Machine-learning estimates, not calculations

cubic GeTe(100) with a tetragonal WB(001) overlayer; ML-r2SCAN+rVV10 (remark: this method failed a lab check: work of separation); ideal work of separation (W_sep) 1.7 J m-2
tetragonal FeNi(101) with a FeB-type ZrGe(010) overlayer; ML-r2SCAN+rVV10; ideal work of separation (W_sep) 3.3 J m-2
fcc Au(111) with a fcc Al(100) overlayer; ML-r2SCAN+rVV10; ideal work of separation (W_sep) 2.7 J m-2
P6/mmm LaZn5(10-10) on P63/mmc Be(10-11); ML-r2SCAN+rVV10; ideal work of separation (W_sep) 2.4 J m-2
cubic HfB₁₂(111) with a hexagonal Ru₇B₃(101̄0) overlayer; ML-r2SCAN+rVV10; ideal work of separation (W_sep) 5.4 J m-2
P-3m1 Ni2In3(0001) on P-1 Bi4O7(010); ML-r2SCAN+rVV10 (remark: this method failed a lab check: work of separation); ideal work of separation (W_sep) 0.9 J m-2
zinc-blende BeTe(100) with a cubic AgBr(100) overlayer; ML-r2SCAN+rVV10; ideal work of separation (W_sep) 0.8 J m-2
proustite Ag₃AsS₃(112̄0) with a bcc Mo(110) overlayer; ML-r2SCAN+rVV10 (remark: this method failed a lab check: work of separation); ideal work of separation (W_sep) 2.5 J m-2
Pbca HfO2(001) on R-3m B(01-12); ML-r2SCAN+rVV10; ideal work of separation (W_sep) 2.6 J m-2
cubic ScAl₃(110) with a tetragonal NbP(101) overlayer; ML-r2SCAN+rVV10; ideal work of separation (W_sep) 2.6 J m-2
tetragonal AgInSe₂(101) with a NaTl-type LiGa(110) overlayer; ML-r2SCAN+rVV10 (remark: this method failed a lab check: work of separation); ideal work of separation (W_sep) 1.2 J m-2
orthorhombic PtGeSe(010) with a cubic LaS(100) overlayer; ML-r2SCAN+rVV10 (remark: this method failed a lab check: work of separation); ideal work of separation (W_sep) 1.8 J m-2
tetragonal PdS(110) with an orthorhombic Ca₃AsN(100) overlayer; ML-r2SCAN+rVV10; ideal work of separation (W_sep) 1.3 J m-2
Sn(100)–C40-structured NbSi₂(0001) interface; ML-r2SCAN+rVV10 (remark: this method has passed no lab check, and failed one on pairs that react); separation work 1.9 J m-2
hexagonal Re(101̄1) with a hexagonal Sm(0001) overlayer; ML-r2SCAN+rVV10; ideal work of separation (W_sep) 3.7 J m-2
tetragonal Bi₂O₂Se(112) with a monoclinic ZnWO₄(110) overlayer; ML-r2SCAN+rVV10; ideal work of separation (W_sep) 1.3 J m-2